Machine-learning estimates:

compound & space group & case & method & remark & result \\
\hline
zirconium dioxide (ZrO2) & P21/c & fluorine substituting for oxygen (FO) & ML-r2SCAN meta-GGA & further charges may be stable & transition level ε(-1/0) measured from the VBM 5.1 eV \\
Sn2(BO3)(OH)·H2O & P1 & - & ML-r2SCAN and r2SCAN+rVV10 & - & ion-clamped dielectric constant 3.6 \\
As5K5Se12 & P-4 & - & ML-r2SCAN+rVV10 & - & formation energy from the elements -0.6 eV per atom \\
Sc3Ti/alumina & - & - & ML-r2SCAN meta-GGA & a learned potential made the glass; this method failed a lab check & Φm,eff 3.4 eV \\
Fm-3m K2Te(110) on Cmc21 Ge2ON2(110) & - & - & ML-r2SCAN+rVV10 & this method failed a lab check & interfacial work of separation 1.0 J m-2 \\
chromium(100)/1L zirconium disulfide & - & - & ML-r2SCAN+rVV10 & - & unrelaxed W_sep 3.8 J m-2 \\
ordered LiMg0.5Zn0.5N & R3m & (10-11) face & ML-r2SCAN meta-GGA & - & IP 3.1 eV \\
aluminum nitride (0001)A (P63mc)/molybdenum ditelluride (0001) (P63/mmc) stack, coincidence cell 2 & - & - & ML-r2SCAN+rVV10 & this method failed a lab check & interfacial work of separation 0.6 J m-2 \\
ThOsAlH2 & P63/mmc & (10-12) surface & ML-r2SCAN meta-GGA & - & electron work function 3.8 eV \\
Rb2AlHF4 & P4/mmm & - & ML-r2SCAN meta-GGA & - & estimated energy gap 5.9 eV \\
Ca3HfZr2N6 & C2/m & C on N's site & ML-r2SCAN with HSE06 band edges & further charges may be stable & transition level ε(-1/0) measured from the VBM 0.6 eV \\
amorphous SiO2/HfO2 with an oxide layer of 75% Pm and 25% W & - & - & ML-r2SCAN meta-GGA & a learned potential made the glass; this method failed a lab check; the HfO2 is largely crystalline & Vt shift -0.40 V \\
SrCd2As6O18 & R-3m & interstitial Sr, in the growth that favours it most & ML-r2SCAN with HSE06 band edges & further charges may be stable & ΔHf (EF = E_VBM + Eg/2) 2.4 eV \\
ZrSi2 on InAlP2(110) & - & - & ML-r2SCAN meta-GGA & - & interface energy E_int 0.4 J m-2 \\
amorphous 74.2TeO2-25.8Y2O3 (mol%) & - & - & ML-HSE06 hybrid DFT & a learned potential made the glass & estimated band gap Eg including band-tail states 3.8 eV \\
La3O6Rh & Cmc21 & nickel substituting for rhodium (NiRh) & ML-r2SCAN with HSE06 band edges & further charges may be stable & transition level ε(-1/0) measured from the VBM 1.4 eV \\
Td-MoTe2/1L tin selenide & - & - & ML-r2SCAN+rVV10 & - & unrelaxed W_sep 0.4 J m-2 \\
Al36O72SW5 & P-1 & - & ML-r2SCAN meta-GGA & - & estimated energy gap 2.9 eV \\
MgMn2O5 & Cmcm & - & ML-r2SCAN+U and HSE06 & - & ion-clamped dielectric constant 5.1 \\
Na2Ag3SnBiAs5 & Cm & - & ML-HSE06 hybrid DFT & - & estimated energy gap 0.0 eV \\
BiO3Y & R3c & magnesium interstitial (Mg_i) & an ML model of the study of a defect (r2SCAN, against HSE06's band edges) & further charges may be stable & defect formation energy (DFE) with EF at the center of the band gap, under defect-favoring growth conditions 2.9 eV \\
ZnSnSbAs & Cc & Al on As's site & ML-r2SCAN+rVV10 with HSE06 band edges & further charges may be stable & transition level ε(-1/0) measured from the VBM 0.1 eV \\
copper(100) (Fm-3m) on a cesium hexachlorostannate (100) (Fm-3m) substrate & - & - & ML-r2SCAN+rVV10 with HSE06 band edges & this method failed a lab check & n-type Schottky barrier height 0.8 eV \\
Cl6KSb & C2/c & - & ML-r2SCAN+rVV10 & - & conduction-band effective mass 1.8 m0 \\